Formula & Functional & Remark & Effective workfunction Φ$_{eff}$ [eV] \\
\hline
crystalline Ca3Ir on amorphous ZrO2 & ML-r2SCAN meta-GGA & a learned potential made the glass; this method failed a lab check & 3.52 \\